Calculated results with some random noise added

monoclinic HfO2 [P2_1/c], (C(O) + H(i)) complex
functional: approximate HSE06
transition level below conduction band (-1/-3): 0.69 eV

diamond-cubic Ge [Fd-3m], (V(Ge) + F(i)) complex
functional: approximate HSE06
transition level below conduction band (0/-1): 0.29 eV

A-type La2O3, (F(O) + V(O)) complex
functional: approximate HSE06
transition level below conduction band (+1/-1): 0.29 eV